Crystal	Symmetry	Case	Theory	Remark	Result
MoW on amorphous HfO2	-	-	ML-r2SCAN meta-GGA	a learned potential made the glass; this method failed a lab check	effective gate work function φ$_{m}$,eff 3.85 eV
MgCu2-type ZrW$_{2}$(100) deposited on rock-salt NiO(100)	-	-	ML-r2SCAN+rVV10 with HSE06 band edges	this method failed a lab check	Schottky barrier to the conduction band 2.36 eV
β-Al0.5In0.25Ga1.25O3/β-AlGaO3 on β-AlIn0.25Ga0.75O3(−201)	-	-	an ML model of a dielectric-dependent hybrid + SOC	this method failed a lab check	valence-band edge of β-Al$_{0.5}$In$_{0.25}$Ga$_{1.25}$O$_{3}$ above that of β-AlGaO$_{3}$ 0.36 eV
MoSe2	P63/mmc	Nb on Mo's site	ML-r2SCAN+rVV10 with HSE06 band edges	further charges may be stable	(0/−1) thermodynamic transition level above the valence band edge 0.10 eV
Ba$_{4}$Mg$_{4}$Zn$_{5}$In$_{2}$	P-6m2	-	ML-DFT (PBEsol)	-	bulk resistivity at room temperature 76 μΩ cm
Mo26Sb	Im-3m	(321) surface	ML-r2SCAN meta-GGA	-	work function 4.11 eV
single-layer HfS$_{2}$ on a Zn(10-10) electrode	-	-	ML-r2SCAN+rVV10 with HSE06 band edges	this method failed a lab check	Schottky barrier to the conduction band 0.29 eV
hexagonal BN(0001)/palmierite-type Sr$_{3}$V$_{2}$O$_{8}$(0001)	-	-	ML-r2SCAN+rVV10 with HSE06 band edges	-	valence-band edge of BN above that of Sr$_{3}$V$_{2}$O$_{8}$ -1.12 eV